Estimated by a model fitted to DFT

| crystal | theory | remark | work of separation [J/m²] |
|---|---|---|---|
| LiBr (110) [Fm-3m] covered by ZnSnO3 (11-20) [R3c] | ML-predicted r2SCAN+rVV10 | - | 0.92 |
| Fm-3m Cu(100) on Pm-3m Ti3InN(110) | ML-predicted r2SCAN+rVV10 | - | 3.43 |
| Ta2Ni (110) [I4/mcm] covered by PdCoO2 (0001) [R-3m] | ML-predicted r2SCAN+rVV10 | - | 6.27 |
| Cd (0001)/scheelite-structured CaMoO4 (112) interface | ML-predicted r2SCAN+rVV10 | this method failed a lab check: a work of adhesion's change between two substrates | 0.4 |
| BaSiF6 (11-20) [R-3m] covered by Pd2B (110) [Pnnm] | ML-predicted r2SCAN+rVV10 | this method failed a lab check: work of separation | 0.39 |
| LiH (100) [Fm-3m] covered by AlGaN2 (010) [Pmc2_1] [wurtzite (10-10)] | ML-predicted r2SCAN+rVV10 | - | 1.1 |
| Co2MnGe (110) [Fm-3m] covered by ZrH2 (101) [I4/mmm] | ML-predicted r2SCAN+rVV10 | - | 2.77 |
| BaTiO3 (100) [P4mm] covered by In4Se3 (100) [Pnnm] | ML-predicted r2SCAN+rVV10 | - | 0.85 |
| MgAs4 (100) [P4_12_12] covered by ScPt3 (100) [Pm-3m] | ML-predicted r2SCAN+rVV10 | this method failed a lab check: work of separation | 2.15 |
| P63/mcm Ti5Si3(0001) on Fm-3m ZrO2(111) | ML-predicted r2SCAN+rVV10 | this method failed a lab check: work of separation | 1.83 |
| Pm-3m NdHg(110) on P63mc MoN(11-20) | ML-predicted r2SCAN+rVV10 | - | 2.86 |
| W (110) [Im-3m] covered by Sc3InN (110) [Pm-3m] | ML-predicted r2SCAN+rVV10 | - | 2.79 |
| Ca4P2O (001) [I4/mmm] covered by Ta5B6 (010) [Cmmm] | ML-predicted r2SCAN+rVV10 | this method failed a lab check: work of separation | 1.74 |
| P63/mmc Nb2AlC(0001) on Fm-3m Pt(100) | ML-predicted r2SCAN+rVV10 | - | 6.56 |
| PbI2 (0001) [P6_3mc] covered by Ta2C (0001) [P-3m1] | ML-predicted r2SCAN+rVV10 | this method failed a lab check: work of separation | 0.74 |
| Bi2O2Te (112) [I4/mmm] covered by Sc2C (0001) [P-3m1] | ML-predicted r2SCAN+rVV10 | this method failed a lab check: work of separation | 4.05 |
| Ni3Se2 (10-11) [R32] covered by MoN (10-10) [P6_3mc] | ML-predicted r2SCAN+rVV10 | - | 1.78 |
| TiH2 (112) [I4/mmm] covered by Pd13Te3 (100) [Fd-3m] | ML-predicted r2SCAN+rVV10 | - | 2.92 |
| I4/mcm CuAl2(110) on Pm-3m BaNbO3(111) | ML-predicted r2SCAN+rVV10 | - | 2.4 |
| In (001) [I4/mmm] covered by Ga (111) [Cmce] | ML-predicted r2SCAN+rVV10 | - | 1.13 |
| Ni3C (11-23) [R-3c] covered by Nb5Si3 (101) [I4/mcm] | ML-predicted r2SCAN+rVV10 | - | 4.3 |
| W (110)/CrB-structured TaB (101) interface | ML-predicted r2SCAN+rVV10 | this method has passed no lab check, and failed one on pairs that react | 4.78 |
| ThS2 (011) [Pnma] covered by Ag (111) [Fm-3m] | ML-predicted r2SCAN+rVV10 | this method failed a lab check: work of separation | 0.95 |
| Ga2O3 (01-12) [R-3c] covered by YScO3 (110) [Pnma] | ML-predicted r2SCAN+rVV10 | - | 2.01 |